Machine-learning estimates, not calculations

wurtzite AlN (P63mc), nearest-neighbour configuration of an empty Al lattice site and substitutional As on the Al site
functional: ML-HSE06
neutral-state association energy: 4.59 eV

monoclinic HfO2, complex of C on the O sublattice and Co at an interstitial site at nearest-neighbour separation
functional: ML-predicted HSE06
defect-pair binding energy for C_O(0) + Co_i(+1) → C_O–Co_i(+1): 1.91 eV

low quartz (SiO2), nearest-neighbor pair of a hydrogen atom at an interstitial site and a vacant oxygen site
functional: surrogate HSE06
complex binding energy, v_O(0) + H_i(0) → v_O–H_i(0): 1.08 eV

wurtzite GaN (P63mc), extra, interstitial Ga atom beside F on the N site
functional: estimated HSE06
energy gain upon F_N(+2) + Ga_i(+3) → F_N–Ga_i(+5): -2.47 eV

silicon, Bi_Si substitution paired with an iron atom at an interstitial site
functional: surrogate HSE06
binding energy (positive if they attract) (Fermi level at the valence band's top): -0.37 eV

zinc-blende GaP, 1NN complex of S occupying one P site with one Cl atom in an interstitial position
functional: ML-predicted HSE06
neutral complex dissociation energy: 1.78 eV

4H-SiC, Te at a site normally held by Si in the first coordination shell of the Si monovacancy
functional: ML-estimated HSE06
binding energy (positive if they attract) (between neutral defects): 3.52 eV

hafnon, HfSiO4, complex of an interstitial K atom and the F interstitial at nearest-neighbour separation
functional: ML-HSE06
energy gain upon F_i(-1) + K_i(+1) → F_i–K_i(0): 0.84 eV

beta-Ga2O3 (C2/m), N at an O site paired with a Na atom occupying a Ga site
functional: surrogate HSE06
binding energy of the pair in charge state +1: 2.69 eV

HfZrO4 (Pc), nearest-neighbor pair of a magnesium atom occupying a hafnium site and substitutional lithium on the zirconium sublattice, an ordered alloy
functional: ML-HSE06
binding energy associated with Li_Zr(-3) + Mg_Hf(-2) → Li_Zr–Mg_Hf(-5): -0.76 eV

alpha-Al2O3 (R-3c), Mg occupying one Al site adjacent to substitutional Sb on the Al site
functional: ML-estimated HSE06
binding energy with pair and constituents neutral: 4.37 eV

InGaZnO4 (P2/m), hafnium replacing an indium atom paired with phosphorus on the zinc site, an ordered alloy
functional: surrogate HSE06
binding energy of the complex formed via Hf_In(+1) + P_Zn(+3) → Hf_In–P_Zn(+4): -0.57 eV